Formula  Symmetry  System  Theory  Remark  Transition level above valence band (0/-1) [eV]
Rb2Sc5Cr4CoO22  P-3m1  O vacancy  ML-DD-RSH-CAM  further charges may be stable  4.64
C4H13NO6P2Zn  P-1  Zn on P's site  ML-r2SCAN with HSE06 band edges  further charges may be stable  2.73
Zr$_2$RhIrAs$_2$  C2/c, #15  As-site C  ML-r2SCAN with HSE06 band edges  further charges may be stable  0.14
Ba$_5$Pt$_2$O$_9$  P321, #150  O-site At  ML-HSE06 hybrid DFT  further charges may be stable  1.86
K4FeTe3  Cmc21  K vacancy  ML-HSE06 hybrid DFT  further charges may be stable  0.65
Rh4I9Cl3  R-3c  interstitial Cl  ML-r2SCAN with HSE06 band edges  further charges may be stable  1.03
Cd$_2$P$_2$O$_7$  C2/m, #12  O-site N  ML-r2SCAN with HSE06 band edges  further charges may be stable  1.99
LaZnAsO  P4/nmm, #129  O-site N  ML-HSE06 hybrid DFT  further charges may be stable  0.00
Y$_3$ScO$_6$  R-3, #148  Sc-site Mg  ML-r2SCAN with HSE06 band edges  further charges may be stable  1.09
B$_6$As  R-3m, #166  As-site Ge  ML-r2SCAN with HSE06 band edges  further charges may be stable  0.76
CaAl$_2$O$_4$  P2$_1$, #4  O self-interstitial  ML-HSE06 hybrid DFT  further charges may be stable  2.80
triclinic Mg$_2$V$_2$O$_7$  -  O-site F  ML-r2SCAN with HSE06 band edges  further charges may be stable  4.23
BiSbTe3  R3m  Si on Sb's site  ML-r2SCAN+rVV10 with HSE06 band edges  further charges may be stable  0.06
BaCa$_3$B$_8$O$_{16}$  C2/c, #15  O-site Te  ML-r2SCAN+rVV10 with HSE06 band edges  further charges may be stable  5.17
perovskite CaSnO$_3$  -  O-site C  ML-HSE06 hybrid DFT  further charges may be stable  3.44
YAlSiO$_5$  P-1, #2  O-site C  ML-HSE06 hybrid DFT  further charges may be stable  3.39
MgCdSe$_2$  I-42d, #122  Se vacancy  ML-HSE06 hybrid DFT  further charges may be stable  2.81
Ca$_3$BeON$_2$  P4/mmm, #123  antisite N on the Ca sublattice  ML-DD-RSH-CAM  further charges may be stable  1.74
Zn$_2$Al$_2$O$_5$  Ima2, #46  Al-site Mg  ML-HSE06 hybrid DFT  further charges may be stable  0.42
BeSe  F-43m  Se on Be's site  ML-HSE06 hybrid DFT  further charges may be stable  2.35
K4Li28Pb6CO30  C2/c  Pb vacancy  ML-r2SCAN with HSE06 band edges  further charges may be stable  1.68
HfS$_2$  P-3m1, #164  S-site N  ML-HSE06 hybrid DFT  further charges may be stable  0.01
Ba(ClO$_3$)$_2$·H$_2$O  C2/c, #15  O-site N  ML-HSE06 hybrid DFT  further charges may be stable  2.93
MoSi2O7  I212121  C on O's site  ML-HSE06 hybrid DFT  further charges may be stable  3.62